Estimated by a model fitted to DFT

- Pnma SrNbO3(010) on Pnma SrSnO3(010): ML-predicted r2SCAN+rVV10 (remark: this method failed a lab check: work of separation) ideal work of separation (W_sep) 3.28 J m-2
- I4/mmm La2O2Te(103) on Pn-3m Cu2O(110): ML-predicted r2SCAN+rVV10 ideal work of separation (W_sep) 1.6 J m-2
- FeSi(100) [P213]/Cu2CdSiTe4(001) [I-42m] junction: ML-predicted r2SCAN+rVV10 ideal work of separation (W_sep) 1.79 J m-2
- Y5Si3(10-10) [P63/mcm]/Ni3P(110) [I-4] junction: ML-predicted r2SCAN+rVV10 ideal work of separation (W_sep) 3.06 J m-2